Surrogate-model predictions for materials that may not exist:

formula	theory	result
trigonal Se(10$\bar{1}$0)/rhombohedral MgPdF$_6$(01$\bar{1}$2) interface, fit 2	ML-r2SCAN+rVV10 with HSE06 band edges	band offset VBM(Se) − VBM(MgPdF$_6$) 3.6 eV
hexagonal LiO(0001)/cubic Si(111) interface	ML-r2SCAN+rVV10 with HSE06 band edges	band offset VBM(LiO) − VBM(Si) -0.6 eV
orthorhombic CaBr$_2$(100)/trigonal SiO$_2$(10$\bar{1}$0) interface	ML-r2SCAN+rVV10 with HSE06 band edges	band offset VBM(CaBr$_2$) − VBM(SiO$_2$) 2.4 eV
orthorhombic Si$_2$N$_2$O(100)/hexagonal MoTe$_2$(0001) interface	ML-r2SCAN+rVV10 with HSE06 band edges	band offset VBM(Si$_2$N$_2$O) − VBM(MoTe$_2$) -3.9 eV